Task: estimate the ML-r²SCAN with HSE06 band edges result for magnesium substituting for copper (MgCu) in tetragonal Cu2GaBSe4 (I-4) (under the most favorable growth conditions for the defect) (remark: further charges may be stable).
Answer: energy of defect formation with the Fermi level at the gap centre 1.37 eV

Q: What does ML-r²SCAN+rVV10 with HSE06 band edges give for chromium substituting for zinc (CrZn) in tetragonal ordered Cd0.5Zn0.5Se (P-4m2) (under the most favorable growth conditions for the defect) (remark: further charges may be stable)?
A: The energy of defect formation with the Fermi level at the gap centre is 0.77 eV.

Q: What does ML-r²SCAN with HSE06 band edges give for a hydrogen interstitial defect (H_i) in orthorhombic SrCaSn intermetallic (Pnma) (under the most favorable growth conditions for the defect) (remark: further charges may be stable)?
A: The energy of defect formation with the Fermi level at the gap centre is 0.63 eV.

Task: estimate the ML-r²SCAN with HSE06 band edges result for zinc substituting for aluminum (ZnAl) in cubic scandium aluminum oxide (Sc3Al5O12) (Ia-3d) (under the most favorable growth conditions for the defect) (remark: further charges may be stable).
Answer: energy of defect formation with the Fermi level at the gap centre 0.38 eV

Q: What does ML-r²SCAN+rVV10 with HSE06 band edges give for a native thorium interstitial (Th_i) in hexagonal silver thorium fluoride (Ag2ThF6) (P-62m) (under the most favorable growth conditions for the defect) (remark: further charges may be stable)?
A: The energy of defect formation with the Fermi level at the gap centre is 5.25 eV.

Task: estimate the ML-r²SCAN with HSE06 band edges result for manganese substituting for gallium (MnGa) in tetragonal iron trigallide (P42/mnm) (under the most favorable growth conditions for the defect) (remark: further charges may be stable).
Answer: energy of defect formation with the Fermi level at the gap centre 1.13 eV

Q: What does ML-r²SCAN with HSE06 band edges give for interstitial Y in YScO3 (Pnma) (in the growth that favours it most) (remark: further charges may be stable)?
A: The energy of defect formation with the Fermi level at the gap centre is 3.01 eV.

Q: What does ML-r²SCAN+rVV10 with HSE06 band edges give for a tellurium-on-germanium antisite defect (TeGe) in orthorhombic germanium(II) telluride (Pnma) (under the most favorable growth conditions for the defect) (remark: further charges may be stable)?
A: The energy of defect formation with the Fermi level at the gap centre is 1.19 eV.

Q: What does ML-r²SCAN with HSE06 band edges give for an aluminum-on-germanium antisite defect (AlGe) in cubic Ca3Al2Ge3O12 (Ia-3d) (under the most favorable growth conditions for the defect) (remark: further charges may be stable)?
A: The energy of defect formation with the Fermi level at the gap centre is 0.01 eV.

Task: estimate the ML-r²SCAN+rVV10 with HSE06 band edges result for sulfur substituting for chlorine (SCl) in monoclinic indium yttrium chloride (In2Y3Cl9) (C2/m) (under the most favorable growth conditions for the defect) (remark: further charges may be stable).
Answer: energy of defect formation with the Fermi level at the gap centre 0.01 eV

Q: What does ML-r²SCAN with HSE06 band edges give for gold substituting for indium (AuIn) in orthorhombic IGZO (Cmcm) (under the most favorable growth conditions for the defect) (remark: further charges may be stable)?
A: The energy of defect formation with the Fermi level at the gap centre is 2.54 eV.

Q: What does ML-r²SCAN with HSE06 band edges give for a native calcium interstitial (Ca_i) in monoclinic calcium pyrovanadate (C2/m) (under the most favorable growth conditions for the defect) (remark: further charges may be stable)?
A: The energy of defect formation with the Fermi level at the gap centre is 0.14 eV.

Task: estimate the ML model of the study of a defect (r²SCAN+rVV10, against HSE06's band edges) result for lithium substituting for magnesium (LiMg) in tetragonal barium magnesium bismuth fluoride (BaMgBiF) (P4/nmm) (remark: further charges may be stable).
Answer: formation energy of the defect with the Fermi level at mid-gap, under growth conditions that favour it -0.09 eV

Task: estimate the ML-r²SCAN+rVV10 with HSE06 band edges result for vanadium substituting for lanthanum in orthorhombic BaLaAuTeSe2 (Cmcm) (under the most favorable growth conditions for the defect) (remark: further charges may be stable).
Answer: energy of defect formation with the Fermi level at the gap centre 0.89 eV

Q: What does an ML model of the study of a defect (r²SCAN, against HSE06's band edges) give for interstitial H in Lu2O2(O2) (C2/m) (remark: further charges may be stable)?
A: The formation energy of the defect with the Fermi level at mid-gap, under growth conditions that favour it is 0.97 eV.

Q: What does ML-r²SCAN with HSE06 band edges give for antimony substituting for germanium (SbGe) in triclinic CaGe2O5 (under the most favorable growth conditions for the defect) (remark: further charges may be stable)?
A: The energy of defect formation with the Fermi level at the gap centre is -0.19 eV.

Q: What does ML-r²SCAN+rVV10 with HSE06 band edges give for tin substituting for indium (SnIn) in monoclinic Ag2In2Te3S (C2) (under the most favorable growth conditions for the defect) (remark: further charges may be stable)?
A: The energy of defect formation with the Fermi level at the gap centre is 0.47 eV.

Q: What does ML-r²SCAN with HSE06 band edges give for Al on Zn's site in CdZnS2 (Pmc21) (in the growth that favours it most) (remark: further charges may be stable)?
A: The energy of defect formation with the Fermi level at the gap centre is -0.57 eV.

Q: What does ML-r²SCAN with HSE06 band edges give for nickel substituting for aluminum (NiAl) in monoclinic calcium monoaluminate (P21/m) (under the most favorable growth conditions for the defect) (remark: further charges may be stable)?
A: The energy of defect formation with the Fermi level at the gap centre is 0.02 eV.

Task: estimate the ML-r²SCAN with HSE06 band edges result for Sb on Sn's site in MgSn2O5 (Cmcm) (in the growth that favours it most) (remark: further charges may be stable).
Answer: energy of defect formation with the Fermi level at the gap centre -1.13 eV

Task: estimate the ML-r²SCAN with HSE06 band edges result for Si on Hg's site in Tl2HgF8 (C2/m) (in the growth that favours it most) (remark: further charges may be stable).
Answer: energy of defect formation with the Fermi level at the gap centre 0.01 eV

Q: What does ML-r²SCAN with HSE06 band edges give for a lead-on-magnesium antisite defect (PbMg) in trigonal lead magnesium chromium oxide (PbMgCr2O8) (P-3m1) (under the most favorable growth conditions for the defect) (remark: further charges may be stable)?
A: The energy of defect formation with the Fermi level at the gap centre is 0.73 eV.

Q: What does ML-r²SCAN with HSE06 band edges give for tin substituting for nitrogen (SnN) in trigonal ordered Ga0.5Al0.5N (P3m1) (under the most favorable growth conditions for the defect) (remark: further charges may be stable)?
A: The energy of defect formation with the Fermi level at the gap centre is 6.97 eV.

Task: estimate the ML model of the study of a defect (r²SCAN+rVV10, against HSE06's band edges) result for a hydrogen interstitial defect (H_i) in orthorhombic strontium palladium arsenide (Sr3PdAs2) (Pnma) (remark: further charges may be stable).
Answer: formation energy of the defect with the Fermi level at mid-gap, under growth conditions that favour it 0.54 eV